formula & symmetry & functional & enthalpy of formation [eV per atom] \\
\hline
C23Co4Al3 & P4/nmm & ML-DFT-r2SCAN & 0.2 \\